Estimated by a model fitted to DFT

Formula & Functional & Remark & Work of separation [J/m²] \\
\hline
cubic InP (100) covered by cubic Co$_{3}$O$_{4}$ (100) & ML-estimated r2SCAN+rVV10 & - & 2.39 \\
Pnma SrCaSn(100) on P4/mmm K2PdCl4(001) & ML-estimated r2SCAN+rVV10 & - & 1.2 \\
cubic BeTe (110) covered by cubic ZrW$_{2}$ (110) & ML-estimated r2SCAN+rVV10 & this method failed a lab check: work of separation & 2.58 \\
rhombohedral B$_{6}$As (10$\bar{1}$1) covered by monoclinic SrBi$_{2}$O$_{4}$ (100) & ML-estimated r2SCAN+rVV10 & - & 0.39 \\
hexagonal LiNbO$_{2}$ (0001) covered by trigonal Ti$_{2}$O (0001) & ML-estimated r2SCAN+rVV10 & this method failed a lab check: work of separation & 1.44 \\
I4/mmm WSi2(101) on P4/mbm V3B2(110) & ML-estimated r2SCAN+rVV10 & - & 4.59 \\
trigonal CaCd$_{2}$Sb$_{2}$ (0001) covered by hexagonal CdS (0001)B & ML-estimated r2SCAN+rVV10 & - & 0.73 \\
tetragonal LaCuOSe (101) covered by tetragonal BiOI (001) & ML-estimated r2SCAN+rVV10 & - & 0.4 \\
InSe (0001) [P$\bar{6}$m2] covered by orthorhombic PtSi (101) & ML-estimated r2SCAN+rVV10 & this method failed a lab check: work of separation & 0.5 \\
Zr (0001)/Si$_{2}$N$_{2}$O (110) (sinoite type) stack & ML-estimated r2SCAN+rVV10 & this method failed its lab check & 2.86 \\
hexagonal CdSe (0001)A covered by tetragonal TaO$_{2}$ (100) & ML-estimated r2SCAN+rVV10 & this method failed a lab check: work of separation & 1.03 \\
tetragonal Hf$_{2}$Si (101) covered by cubic TiRu (110) & ML-estimated r2SCAN+rVV10 & - & 3.97 \\
monoclinic Pt$_{5}$Se$_{4}$ (001) covered by hexagonal Re (10$\bar{1}$0) & ML-estimated r2SCAN+rVV10 & - & 2.69 \\
Ca (111)/NaTaO$_{3}$ (001) (orthorhombic perovskite type) stack & ML-estimated r2SCAN+rVV10 & this method failed a lab check: a work of adhesion's change between two substrates & 1.61 \\
hexagonal WS$_{2}$ (0001) covered by cubic PbTe (111) & ML-estimated r2SCAN+rVV10 & - & 0.28 \\
hexagonal PbI$_{2}$ (0001) [4H polytype] covered by cubic SrTl (100) & ML-estimated r2SCAN+rVV10 & this method failed a lab check: work of separation & 1.19 \\
Fm-3m NbN(100) on I4/mcm Ta2Ni(101) & ML-estimated r2SCAN+rVV10 & - & 3.86 \\
cubic VIr$_{3}$ (100) covered by cubic Ir$_{3}$Ge$_{7}$ (100) & ML-estimated r2SCAN+rVV10 & - & 4.21 \\
hexagonal Co (0001) covered by trigonal Ag$_{2}$F (01$\bar{1}$1) & ML-estimated r2SCAN+rVV10 & - & 1.98 \\
cubic PtIn$_{2}$ (111) covered by hexagonal Mg (0001) & ML-estimated r2SCAN+rVV10 & - & 1.37 \\
Fd-3m YNi2(111) on P63/mmc Ti3Al(0001) & ML-estimated r2SCAN+rVV10 & - & 3.33 \\
orthorhombic ZnSiN$_{2}$ (100) covered by orthorhombic Ag$_{3}$AsS$_{4}$ (110) & ML-estimated r2SCAN+rVV10 & - & 1.11 \\
hexagonal MoS$_{2}$ (0001) covered by rhombohedral MgPdF$_{6}$ (0001) & ML-estimated r2SCAN+rVV10 & - & 0.42 \\
trigonal SrMg$_{2}$As$_{2}$ (0001) covered by hexagonal Zn (0001) & ML-estimated r2SCAN+rVV10 & this method failed a lab check: work of separation & 1.12 \\